Neural-network predictions for real and hypothetical materials (not calculations):

When amorphous Ga–As–Se (7 at.% Ga, 54 at.% As and 39 at.% Se) is calculated with ML-hybrid DFT (HSE06) (remark: a learned potential made the glass), the predicted gap without tail states is 1.9 eV.
We ran ML-DFT (r2SCAN) on LaSc2Ag [R-3m, no. 166] and found that its predicted band gap is 0.0 eV.